Estimated by a model fitted to DFT

Formula; Case; Theory; Binding energy of the complex for n-type limit, E_F = E_c (positive if bound) [eV]
ferroelectric orthorhombic hafnium oxide; Sc–In defect pair (Sc_Hf–In_Hf); ML-HSE06; -0.14